Estimates, from a fitted model

Columns: ML-estimated elastic constant c11 [GPa]; ML-estimated fusion temperature [K]
MoNbMn: 334 1990
Mo3Sb4.6Te2.4 (Im-3m): 172 1514
Al0.76Ge0.04Co6.32W0.88: 280 1539
LaTi0.91Nb0.09O3: 258 2306
Ti2.7Cu0.3: 161 1467
Pd0.78Pt0.22: 269 1777
AgCuF3: 94 889
SSn2O6: 73 977
ScAlCo: 178 1484
NdHS: 158 1820
Ti(WO4)2: 151 1591
tetragonal PdS0.72O0.28 (P4_2/mmc): 168 1317
Ni0.04Mg0.96F2: 147 1497
Zn2Cu: 161 900
Y4Tb6MnGe6: 139 1929
Li1.95Zr0.05: 14.4 444
tetragonal DyNi2B2N (I4/mmm): 315 1923
SnO1.94S0.06: 283 1973
Fe0.68Ni0.32: 142 1484
La0.4Ho0.6: 60 1373
CoNi2Ga: 196 1409
TaVIr: 401 2303
Ni2Ge (dinickel germanide): 233 1310
trigonal AlNO4 (P3_121): 52 726
Ba3NdB3O9: 119 1728
TiO1.17C0.8: 360 2015
SrNi(CO3)2: 194 1450
IrI3 (iridium(III) iodide): 43.2 829
CsKBr2: 33.4 908
ZnBr: 36.7 637
SmCoAl: 125 1307
trigonal Ta0.8373B0.1477S2 (P-3m1): 131 1489